We used a machine-learned model to estimate what the named method would give for every value below; these are not calculations or measurements. Some random noise has been added.

When the interface between Nb(110) and MgO(001) (rock salt type) containing 9.9 atoms of O per square nanometre (remark: not checked against measurements) is treated with ML-predicted r2SCAN meta-GGA, the work of separation after relaxation is 0.3 J m⁻².
The value we adopt for the ML-predicted r²SCAN+rVV10 relaxed separation energy per unit area of the AgMg(110)/MoB(112) (α-MoB type) interface with N at an areal density of 3.2 nm^-2 (remark: this method has passed no lab check, and failed one on pairs that react) is about 2.08 J m⁻².
Modelling the Cl interstitial at the interface that Si(001) forms with PdGe (remark: an idealized interface) with ML-predicted r2SCAN meta-GGA, one finds that the segregation energy (energy change on moving the dopant from inside the semiconductor to its most stable interface site) is about -2.00 eV.
The ML-predicted r2SCAN meta-GGA prediction for the interfacial work of separation (both surfaces relaxed, impurity retained by the one that binds it more strongly) of Sn(100)/Ga2O3(100) (β-gallia structure) with S at a coverage of 1.25 ML between film and substrate (remark: not checked against measurements) is 0.02 J m⁻².
If ML-predicted r2SCAN meta-GGA is used for one P atom in place of a host Ge atom at the Ge(110) face beneath a layer of Pt (remark: an idealized interface), the resulting dopant segregation energy is -1.2 eV.
What does ML-predicted HSE06 hybrid DFT give for the binding energy E_b (energy cost of separating the pair) for neutral defects of Fe on Si's site next to Hf on Si's site in diamond cubic Si (Fd-3m)? 1.2 eV.
We consider an overlayer of Ir(111) on HfO2(111) (baddeleyite structure) with 9.2 C atoms per square nanometre at the buried interface (remark: not checked against measurements), for which the ML-predicted r2SCAN meta-GGA relaxed adhesion energy (work per area to split the interface, minimized over which surface keeps the impurity) is about 0.6 J m⁻².
We consider a vacancy of B next to Se on As's site in cubic BAs (F-43m), for which the ML-predicted HSE06 hybrid DFT binding energy (positive if they attract) (between neutral defects) is 2.2 eV.
We report the ML-predicted HSE06 hybrid DFT E_bind for neutral pair from neutral constituents (energy released on pairing) for the Zr_i–Zr_Si center in zinc-blende Si0.5Ge0.5 (modeled as an ordered alloy) as about 1.9 eV.
